Estimates, from a fitted model

Columns: ML-estimated bandgap [electron-volts]; ML-estimated Debye temperature [K]; ML-estimated thermal conductivity κ [W/mK]; ML-estimated volume per atom [Å³]; ML-estimated Young modulus [GPa]
La2SrO4 | 5.01 364 1.91 16.68 123
Tl2FeSn3Te8 | 0.49 141 0.468 32.4 32.4
Li2ZnSe2 (No. 72) | 3.21 304 2.88 19.62 61
Gd2IO2F | 4.57 251 2.92 19.19 81
Cd4Sb2Br3 | 1.87 147 0.74 30.3 30.3
NiN2 | 1.46 632 31.9 8.34 315
Dy0.18Pr2.82IrO7 | 0.47 374 2.28 13.93 157
MgGeSbAs | 1.05 257 4.65 27.1 59